Rough figures, taken from calculations and perturbed at random

At the approximate HSE06 level, an oxygen–carbon defect pair (O(i)–C(i)) in 4H-SiC shows a binding energy (positive if they attract) (between neutral defects) of 2.12 eV.

According to approximate HSE06, a zinc–germanium defect pair (Zn(Al)–Ge(Al)) in AlN has a binding energy (positive if they attract) (Ge_Al(-1) + Zn_Al(-1) → Ge_Al–Zn_Al(-2)) of -0.39 eV.